# A fitted model's guesses for real and hypothetical materials

Formula  Symmetry  Method  ε∞
ordered Li2MgSe1.5S0.5  I41md  ML-HSE06  3.93